| Crystal | Symmetry | System | Method | Ionization energy [eV] |
|---|---|---|---|---|
| Te$_3$S$_3$ | P2$_1$/c | (001) slab | ML-r2SCAN+rVV10 | 5.26 |
| AlScCs$_4$Sb$_2$Se$_2$ | P$\bar{1}$ | (001) slab | ML-r2SCAN meta-GGA | 2.48 |
| AlGaBN$_3$ | Pmm2 | (001) slab | ML-r2SCAN meta-GGA | 5.86 |
| CuAg$_2$F$_4$ | Cmce | (100) slab | ML-r2SCAN+U+rVV10 | 6.69 |